Source of all values: a machine-learned model estimating the named method's output, not calculations or measurements. Some random noise has been added.

In the case of one Al atom in an interstitial position at the junction of amorphous Sc0.8Y0.2O1.5 and Si(001) (remark: an idealized interface; a learned potential made the glass), the energy of segregation (dopant at the optimal interface site minus dopant in the semiconductor) from surrogate r2SCAN is -2.5 eV.
In the surrogate r2SCAN description of Se on a host lattice site at the interface that Ge(001) forms with MnSi (FeSi type) (remark: an idealized interface), the interfacial segregation energy (energy at the preferred interface site, taking the semiconductor interior as zero) is about -2.8 eV.
If surrogate r2SCAN is used for interstitial Pd at the interface between CuGa2 and SiGe(001) (remark: an idealized interface), the resulting dopant segregation energy (best interface site relative to the semiconductor interior, negative if the interface is preferred) is -2.0 eV.
If surrogate r2SCAN is used for the B interstitial at the interface of amorphous La2O3 on Ge(001) (remark: an idealized interface; a learned potential made the glass), the resulting dopant segregation energy is about -3.0 eV.
Note that the surrogate r2SCAN segregation energy (dopant energy at the best interface site minus that inside the semiconductor) for one Li atom in an interstitial position at the interface that SiGe(110) forms with Tm (hcp) (remark: an idealized interface) is -0.7 eV.
In the surrogate r2SCAN description of an interstitial Na atom at the plane of contact between VSi2 (CrSi2 type) and Si(110) (remark: an idealized interface), the dopant segregation energy (positive if the dopant prefers the semiconductor interior to every interface site) is -2.4 eV.
Going by surrogate r2SCAN, the dopant segregation energy (best interface site relative to the semiconductor interior, negative if the interface is preferred) for Be substituting for Si placed at the Sc3Si5-on-SiGe(110) interface (remark: an idealized interface) should be about -1.62 eV.
If you need the best-site segregation energy for a single Sc interstitial where Co meets SiGe(110) (remark: an idealized interface), surrogate r2SCAN gives -2.3 eV.
